Estimates from a network trained on simulations for known or invented materials

Compound & Symmetry & Case & Method & Remark & Result \\
\hline
glassy As$_{9}$Ga$_{43}$Se$_{48}$ & - & - & an ML model of a learned potential & - & ρ 4.56 g/cm3 \\
single-layer HfS$_{2}$ in contact with Re(10$\bar{1}$0) & - & - & ML-r2SCAN+rVV10 with HSE06 band edges & this method failed a lab check & n-type SBH 0.55 eV \\
glassy SiO$_{2}$-ZrO$_{2}$-B$_{2}$O$_{3}$ (24.1 mol% ZrO$_{2}$ and 4.7 mol% B$_{2}$O$_{3}$, balance SiO$_{2}$) & - & - & ML-r2SCAN with HSE06's shift & a learned potential made the glass; this method failed a lab check & estimated E$_{Tauc}$ 5.97 eV \\
LaPt$_{4}$Al$_{6}$ & P$\bar{6}$m2 & (10$\bar{1}$0) surface & ML-r2SCAN meta-GGA & - & surface energy σ 1.48 J/m2 \\
BiGaTe$_{2}$ & R$\bar{3}$m & (0001) surface & ML-r2SCAN+rVV10 & - & surface energy σ 0.30 J/m2 \\
AgSbW$_{2}$O$_{8}$ & I$\bar{4}$ & - & ML-r2SCAN meta-GGA & - & bulk modulus B$_{0}$ 71 GPa \\
Ba$_{2}$Zr$_{7}$O$_{16}$ & R$\bar{3}$ & zirconium-site niobium & ML-DD-RSH-CAM & further charges may be stable & (+1/0) level relative to the valence band maximum 4.86 eV \\
glassy La$_{0.62}$Al$_{0.28}$Y$_{0.1}$O$_{1.5}$ & - & - & an ML model of a learned potential & - & ρ 5.29 g/cm3 \\
Cs3TlI4 & Cmmm & - & ML-r2SCAN+rVV10 & - & m$_{h}$* 3.22 m_0 \\
AgAlO$_{2}$ & R$\bar{3}$m & aluminum-site indium & ML-r2SCAN with HSE06 band edges & further charges may be stable & (+1/0) level relative to the valence band maximum 0.08 eV \\
Tl$_{2}$In$_{4}$O$_{9}$ & P6$_{3}$/mcm & - & ML-r2SCAN+rVV10 & - & estimated band-gap energy 0.67 eV \\
Rb$_{3}$TlS$_{3}$ & C2/m & - & ML-HSE06 hybrid DFT & - & clamped-ion dielectric permittivity ε(∞) 3.57 \\